Approximate values: calculated results with some random noise added.

The approximate r2SCAN+rVV10 functional places the ideal work of separation for CoO(100) with a RuAs2(101) overlayer at 1.12 J m-2.
For the (+/2+) level relative to the valence band maximum for O_N-N_i in AlN (remark: O_N–N_i(+2) is lower with its parts further apart; the host may rearrange around O_N–N_i(+2); the host may rearrange around O_N–N_i(+1)), the approximate r2SCAN meta-GGA value is about 0.1 eV.
At the approximate r2SCAN meta-GGA level, the metastable (3−/2−) level relative to the valence band maximum for F_O-H_i in wurtzite BeO is 8.81 eV.
Our approximate HSE06 hybrid DFT estimate of the E_bind (energy cost of separating the pair) for neutral defects for V_Sr-H_i in antiferrodistortive SrTiO3 (remark: sensitive to the host's soft mode; the perfect host can distort, which the reference lacks; the host may rearrange around v_Sr(0)) is about 3.19 eV.
The approximate LDA (VASP, on a learned potential's structure) average segregation energy per defect for a (10-15) ruthenium grain boundary (form 2) containing an interstitial oxygen impurity at position 2 is -2.44 eV.
Here the E_bind (energy cost of separating the pair) for Se_Si^{×} + F_i^{•} -> (Se_Si-F_i)^{•} for Se_Si-F_i in Si is given by approximate r2SCAN meta-GGA as about 1.13 eV.
If you need the E_bind (energy cost of separating the pair) for neutral defects for Ca_Hf-Sc_Hf in baddeleyite-type HfO2 (remark: the host may rearrange around Ca_Hf–Sc_Hf(0); the host may rearrange around Ca_Hf(0)), approximate HSE06 hybrid DFT gives 1.03 eV.
The approximate r2SCAN meta-GGA functional places the metastable (2−/−) level relative to the valence band maximum for Mg_Sc-Si_Sc in cubic Sc2O3 at 4.18 eV.
The approximate r2SCAN meta-GGA number for the diffusivity activation energy EA of diffusion of the Pt_Co-V_Co complex in hcp Co is about 2.5 eV.
